# A fitted model's guesses (not simulated directly)

MgPSe3 (0001)/Ga2Te5 (101) junction by ML-r²SCAN+rVV10 with HSE06 band edges → VBO (MgPSe3 − Ga2Te5) -1.15 eV
Sr2Ir4GeSb3 in P-4m2, No. 115 by ML-DFT-r2SCAN → ΔHf -0.61 eV atom⁻¹
Pd8Bi2Se in C2/m, No. 12 by ML-DFT-r2SCAN → ΔHf -0.21 eV atom⁻¹
Er(SeO3)Cl in Pnma, No. 62 by ML-r²SCAN and HSE06 → total (electronic + ionic) dielectric constant 8.0
RbLuSe2 (10-11)/Ge (100) interface by ML-r²SCAN+rVV10 (remark: this method failed a lab check) → ideal work of separation 0.71 J m⁻²
BaY2S4 in Pnma, No. 62, (001) slab by ML-DFT-r2SCAN → surface formation energy 0.68 J m⁻²
non-crystalline Si0.55Mg0.31Y0.14Ox by an ML model of a learned potential → density 2.94 g cm⁻³
Au (111)/K2SnCl6 (111), fit 3 by ML-r²SCAN+rVV10 with HSE06 band edges (remark: this method failed a lab check) → n-type barrier height 0.63 eV
TiTa6Nb in Amm2, No. 38 by ML-DFT-r2SCAN → ωp 6.23 eV
non-crystalline Sr0.63Si0.37Ox by ML-r²SCAN+rVV10 (remark: a learned potential made the glass) → formation energy -3.23 eV atom⁻¹
Ni3B (001)/Li2S (110) by ML-r²SCAN+rVV10 with HSE06 band edges (remark: this method failed a lab check) → n-type barrier height 1.49 eV
Ba0.5Pb0.5TiO3/KTa0.5Nb0.5O3 on KNbO3(001) by an ML model of a dielectric-dependent hybrid + SOC (remark: this method failed a lab check) → VBO (Ba0.5Pb0.5TiO3 − KTa0.5Nb0.5O3) 0.83 eV
BaGa2Cu2Ge10O22 in P-42m, No. 111, neutral V_O defect, O-rich limit by ML-DFT-HSE06 → defect formation enthalpy ΔHf 2.84 eV
interface of Ba0.5Ca0.5Zr0.5Hf0.5O3 with SrHfO3 on AgSbO3(001) by an ML model of a dielectric-dependent hybrid + SOC (remark: this method failed a lab check) → VBO (Ba0.5Ca0.5Zr0.5Hf0.5O3 − SrHfO3) 0.03 eV
KLa2AlSe5 in I4/mcm, No. 140, (110) slab by ML-r²SCAN+rVV10 → ionization energy 4.55 eV
amorphous Al2O3 with a HfSi3 metal gate by ML-DFT-r2SCAN (remark: a learned potential made the glass; this method failed a lab check) → effective work function 4.10 eV
monolayer PtSe2 contacted by VN (100) by ML-r²SCAN+rVV10 with HSE06 band edges (remark: this method failed a lab check) → n-type barrier height 0.52 eV
Nb4Co5Ru in P63/mcm by ML-DFT-r2SCAN → bulk modulus 203 GPa
PuRu2Si2 in I4/mmm, No. 139, (211) slab by ML-DFT-r2SCAN → surface formation energy 1.91 J m⁻²
non-crystalline Zr0.34Hf0.3Al0.22Sr0.14Ox by ML-r²SCAN+rVV10 (remark: a learned potential made the glass) → formation energy -3.57 eV atom⁻¹
R-3m SrZrN2(10-14) on Fm-3m CaF2(111) by ML-r²SCAN+rVV10 (remark: this method failed a lab check) → ideal work of separation 0.64 J m⁻²
LaIn2Bi5As2 in P4/nmm, No. 129 by ML-DFT-HSE06 → predicted Eg 0.00 eV
LuRu3O9 in P21/m, temperature: 300 by ML-DFT-r2SCAN → lattice contribution to the thermal conductivity at 300 K (directional average, single isotope per element, r2SCAN + BTE) 7.7 W/m·K
interface of HgxCd1−xSe (x = 0.1875) with MgSe1−xTex (x = 0.3125) on InAs(001) by ML-HSE06 + SOC (remark: this method failed a lab check) → CBO (MgSe0.6875Te0.3125 − Hg0.1875Cd0.8125Se) 1.56 eV